Properties predicted by machine learning for known or invented materials (not first-principles results)

a-W0.67Bi0.33O2.505 was studied in ML-r2SCAN+rVV10 (remark: a learned potential made the glass), where its energy of formation from the elements equals -2.07 eV/atom.
Within ML-r2SCAN+rVV10, amorphous Nb53P29Ta18 oxide (remark: a learned potential made the glass) is found to have an energy of formation from the elements of -2.73 eV/atom.
amorphous Ni39W43Nb18 was studied in ML-DFT (r2SCAN) (remark: a learned potential made the glass), where its energy of formation from the elements equals 0.17 eV/atom.
Within ML-r2SCAN+rVV10, a-SiCaOxNy (Si:Ca = 97:3, O:N = 27:73) (remark: a learned potential made the glass) is found to have an energy of formation from the elements of -1.51 eV/atom.
a-Ta0.37Zr0.36La0.27O2.05 was studied in ML-r2SCAN+rVV10 (remark: a learned potential made the glass), where its energy of formation from the elements equals -3.49 eV/atom.
Within ML-r2SCAN+rVV10, a-HfAlOxNy (Hf:Al = 75:25, O:N = 82:18) (remark: a learned potential made the glass) is found to have an energy of formation from the elements of -3.23 eV/atom.
amorphous Ta97B3 at 3.399 g/cm³ was studied in ML-r2SCAN+rVV10 (remark: a learned potential made the glass), where its energy of formation from the elements equals 0.47 eV/atom.
amorphous Zr46Al26Si15Ti13 oxide was studied in ML-r2SCAN+rVV10 (remark: a learned potential made the glass), where its energy of formation from the elements equals -3.39 eV/atom.
a-Si0.74Zr0.26O2 was studied in ML-r2SCAN+rVV10 (remark: a learned potential made the glass), where its energy of formation from the elements equals -3.12 eV/atom.
Within ML-DFT (r2SCAN), amorphous Cr0.81Zn0.19 alloy (remark: a learned potential made the glass) is found to have an energy of formation from the elements of 0.41 eV/atom.
a-HfAlOxNy (Hf:Al = 90:10, O:N = 63:37) was studied in ML-r2SCAN+rVV10 (remark: a learned potential made the glass), where its energy of formation from the elements equals -2.91 eV/atom.
amorphous As17Te47S36 was studied in ML-r2SCAN+rVV10 (remark: a learned potential made the glass), where its energy of formation from the elements equals 0.07 eV/atom.
a-In0.52Zn0.25Sn0.18Ge0.05O1.49 was studied in ML-r2SCAN+rVV10 (remark: a learned potential made the glass), where its energy of formation from the elements equals -1.73 eV/atom.
amorphous Zn54Ge31Sn15 oxide was studied in ML-r2SCAN+rVV10 (remark: a learned potential made the glass), where its energy of formation from the elements equals -1.67 eV/atom.
amorphous Zr53Ba40Se7 oxide was studied in ML-r2SCAN+rVV10 (remark: a learned potential made the glass), where its energy of formation from the elements equals -3.40 eV/atom.
a-Fe0.09Si0.1N0.47H0.34 (mass density 2.545 g cm⁻³) was studied in ML-r2SCAN+rVV10 (remark: a learned potential made the glass), where its energy of formation from the elements equals -0.41 eV/atom.
a-Si0.57Ti0.43O2 was studied in ML-r2SCAN+rVV10 (remark: a learned potential made the glass), where its energy of formation from the elements equals -3.07 eV/atom.
amorphous Si55Y45 oxide was studied in ML-r2SCAN+rVV10 (remark: a learned potential made the glass), where its energy of formation from the elements equals -3.39 eV/atom.
Within ML-r2SCAN+rVV10, a-Si0.15Te0.72S0.13 (remark: a learned potential made the glass) is found to have an energy of formation from the elements of -0.05 eV/atom.
a-LaScOxNy (La:Sc = 50:50, O:N = 50:50) was studied in ML-r2SCAN+rVV10 (remark: a learned potential made the glass), where its energy of formation from the elements equals -2.63 eV/atom.
amorphous Nb53Si47 oxide was studied in ML-r2SCAN+rVV10 (remark: a learned potential made the glass), where its energy of formation from the elements equals -2.89 eV/atom.
a-Ni0.18B0.08C0.66N0.08 (mass density 2.591 g cm⁻³) was studied in ML-r2SCAN+rVV10 (remark: a learned potential made the glass), where its energy of formation from the elements equals 0.35 eV/atom.
Within ML-r2SCAN+rVV10, amorphous Ca53Si36Sn11 oxynitride with 30% N (remark: a learned potential made the glass) is found to have an energy of formation from the elements of -2.48 eV/atom.
amorphous Ti81Sb19 oxide was studied in ML-r2SCAN+rVV10 (remark: a learned potential made the glass), where its energy of formation from the elements equals -2.96 eV/atom.